A fitted model's guesses for materials that may not exist.

Calculations on YPtB4 (Aem2) with ML-r2SCAN meta-GGA yield a formation energy of -0.60 eV per atom.